Approximate values from a learned model for possibly hypothetical materials (not calculations):

C9H10PdNO3 (P2_1) | ML-r2SCAN+SOC | spin-orbit-induced spin splitting in the conduction band: 0.3 meV
Y5GaRh2 (Pbam) | ML-r²SCAN | imaginary dielectric function ε_2 (interband only) at 5 eV: 6.45
HgCu2TaTe4 (P-42m) | ML-r²SCAN | maximum longitudinal piezoelectric stress coefficient: 0.11 C/m2
CuPd(110) on a Sn-terminated SrSnO3(010) substrate | ML-r2SCAN+rVV10 | interface distance d_int: 1.91 Å
BiHf (Fm-3m) | ML-r2SCAN+rVV10 | bandgap calculated with spin–orbit coupling (SOC): 0.00 eV
F9K3PdZn2 (I4/mmm) | ML-r²SCAN | elastic tensor component C11: 114 GPa
La6RuIn2 (P-62m) | ML-r²SCAN | minimum plasma frequency: 1.81 eV
Sr5Sm2Rh (R-3m) | ML-r²SCAN | spectral reflectance R(λ) at 450 nm: 49.2 %
ordered W0.5Mo1.5SeO3 (P3m1) | ML-r2SCAN+rVV10 | elastic tensor component C33: 84 GPa
La2Pt5Si (I4/mcm) | ML-r²SCAN | plasma frequency along the direction where it is highest: 3.12 eV
Tc2TlZr3 (P4/mmm) | ML-r²SCAN | imaginary dielectric function ε_2 (interband only) at 0.5 eV: 36.6
GeO2S2Sr2 (P2_1/m) | ML-r²SCAN | vibrational free energy at 200 K: 27.5 meV atom⁻¹
F3LiSn (P2_1/c) | ML-r2SCAN+rVV10 | gap to the next-higher conduction band: 0.06 eV
SrV2O2F8 (P-1) | ML-r2SCAN+rVV10 | gap to the next-higher conduction band: 0.02 eV
Pu5Te8 (C2/m) | ML-r2SCAN+rVV10 | elastic tensor component C13: 24 GPa
Mg6RhSb2 (P-62m) | ML-r²SCAN | (ρλ)_max (worst transport axis): 23.1 ×10⁻¹⁶ Ω m²
Ca8O25V3Y6 (Pnma) | ML-r²SCAN | ZPVE: 61.1 meV atom⁻¹
C16H32In2N4 (P-1) | ML-r2SCAN+rVV10 shifted to the HSE06 gap | n_∞: 1.69
AuPt2Sr6 (P-31m) | ML-r²SCAN | spectral reflectance R(λ) at 550 nm: 63.3 %
Ag4Au5Ga2 (Pbam) | ML-r²SCAN | real dielectric function ε_1(633 nm): -17.2
AgCr2F15Mg3Zn3 (P2_1/m) | ML-r2SCAN+SOC | spin-orbit-induced spin splitting in the conduction band: 0.0 meV
LiS3SrY (R3) | ML-r2SCAN+rVV10 | elastic tensor component C33: 92 GPa
Cs2U3O8(PoO3)2 (P-1) | ML-r2SCAN shifted to the HSE06 gap | Abbe value: 26.1
S2Te (P2_1) | ML-r2SCAN+rVV10 | cohesion energy calculated with SO coupling: 2.71 eV per atom